# Predictions of a model fitted to DFT for real and hypothetical materials (not first-principles results)

At the ML-r2SCANh level, MgHgGa4Se8 (P-4) shows an ion-clamped dielectric constant of 6.4. According to ML-r2SCAN, BaAg2SnS4 (I222) has an E_f of -0.9 eV atom⁻¹.